Machine-learning estimates, not calculations

* m-ZrO2, vacancy of Zr next to a vacancy of Zr: estimated HSE06 neutral complex dissociation energy 1.06 eV
* zinc-blende ZnTe, first-neighbour pair formed by the Re_Zn substitutional defect and Al at a site normally held by Zn: ML-estimated HSE06 (remark: shallow levels aren't counted) location of ε(+1/0) above the valence band edge 1.48 eV
* Hf0.5Zr0.5O2 in hafnia's polar orthorhombic form, with Hf and Zr in alternate (001) planes, nearest-neighbor pair of Y at a Zr site and Ca replacing a Hf atom: ML-predicted HSE06 neutral-state association energy 0.62 eV
* wurtzite GaN, C_N-F_N complex: ML-HSE06 (remark: shallow levels aren't counted) +1/-1 level below the conduction band minimum 0.17 eV
* zinc-blende ZnSe, interstitially diffusing Ti with charge 0: ML-estimated r2SCAN rate-limiting migration barrier 0.94 eV
* monoclinic HfO2, Li_Hf-S_O pair: ML-predicted HSE06 (remark: shallow levels aren't counted) +5/+3 level below the conduction band minimum 4.46 eV
* silicon, one N atom in place of a host Si atom with an interstitial Na atom as its nearest neighbour: surrogate HSE06 binding energy when E_F lies at the conduction band's bottom 1.16 eV
* θ-Al2O3, +1 state of Co interstitial: estimated HSE06 migration barrier 0.26 eV